Machine-learning estimates, not calculations

zinc blende gallium arsenide, F_As–Ti_Ga pair by surrogate hybrid DFT (HSE06) -> binding energy (positive if they attract) (F_As(+2) + Ti_Ga(0) → F_As–Ti_Ga(+2)) 0.54 eV
cubic C (carbon) (space group Fd-3m), migration of the zirconium interstitial, diamond-cubic, q=+2 by ML-hybrid DFT (HSE06) -> migration barrier 2.82 eV
antiferrodistortive strontium titanate, In_Ti–Na_Sr pair by ML-estimated hybrid DFT (HSE06) -> binding energy (positive if they attract) (In_Ti(-1) + Na_Sr(-1) → In_Ti–Na_Sr(-2)) -0.17 eV
ZrSiO4 (space group I41/amd), As migration by the vacancy mechanism, zircon-type, on O's site, paired with a vacancy of O, charge +1 by ML-predicted DFT (r2SCAN) -> migration barrier 2.74 eV
hexagonal WS2 (tungsten disulfide) (space group P63/mmc), migration of the gallium interstitial, bulk 2H, q=+1 by ML-estimated DFT (r2SCAN) -> migration barrier 1.26 eV
SiC (space group F-43m), Ti migration by the interstitial mechanism, 3C, charge 0 by ML-estimated hybrid DFT (HSE06) -> migration barrier 2.25 eV
diamond cubic Si (space group Fd-3m), Pd on Si's site next to interstitial F by ML-estimated hybrid DFT (HSE06) (remark: shallow levels aren't counted) -> transition level above valence band (0/-1) 0.87 eV
CuAu-type InGaAs2, Li_Ga–V_In pair, ordered alloy structure by estimated hybrid DFT (HSE06) (remark: shallow levels aren't counted) -> transition level below conduction band (0/-1) 0.35 eV
sinoite (disilicon dinitride oxide), Sr_Si–V_Si pair by estimated hybrid DFT (HSE06) (remark: shallow levels aren't counted) -> transition level above valence band (-3/-4) 4.09 eV
beta-gallium oxide (space group C2/m), O_Ga–N_i pair by ML-estimated hybrid DFT (HSE06) (remark: shallow levels aren't counted) -> transition level above valence band (+1/0) 2.11 eV
3C-gallium phosphide, V_P–Ni_i pair by estimated hybrid DFT (HSE06) (remark: shallow levels aren't counted) -> transition level below conduction band (0/-1) 1.18 eV
hexagonal BeO (beryllium oxide) (space group P63mc), beryllium-vacancy-assisted migration of beryllium-site tantalum, wurtzite, q=-1 by ML-estimated DFT (r2SCAN) -> migration barrier 2.46 eV
sphalerite (zinc sulfide), Ca_Zn–N_S pair by ML-predicted hybrid DFT (HSE06) -> binding energy (positive if they attract) (Ca_Zn(0) + N_S(-1) → Ca_Zn–N_S(-1)) 0.36 eV
rock salt magnesium oxide, hydrogen at an interstitial site complexed with vanadium at an interstitial site by estimated hybrid DFT (HSE06) -> binding energy (positive if they attract) (H_i(-1) + vanadium_i(0) → H_i–vanadium_i(-1)) 0.7 eV
2H-WSe2 (space group P63/mmc), C on Se's site next to O on Se's site by ML-hybrid DFT (HSE06) -> binding energy (positive if they attract) (C_Se(-2) + O_Se(0) → C_Se–O_Se(-2)) 0.01 eV
wurtzite aluminum nitride, Mg_Al–Sr_Al pair by ML-hybrid DFT (HSE06) -> binding energy (positive if they attract) (Fermi level at the valence band's top) 0.56 eV